Estimates, from a fitted model

# ML-estimated thermal conductivity [W/(m K)]; ML-estimated highest optical mode frequency [THz]
Rb3Bi2I6Cl3, 0.24, 6.48
Eu(KO)3, 2.4, 13.7
Zr0.94Mo0.06Cl3.1, 1.5, 11.3
InBi2F6, 1.3, 14.1
InSiSe3, 1.3, 16.0
PrGaAu, 7.9, 5.34
Y0.9Hf0.1O1.926, 3.7, 21.0
TlCd3SbTe6, 0.42, 5.41